Estimated by a model fitted to DFT

With estimated r2SCAN+rVV10, we obtain for the N-terminated Ti₃AlN(111)–Pd(111) interface (remark: this method has passed no lab check, and failed one on pairs that react) an ideal work of separation of 3.72 J m⁻².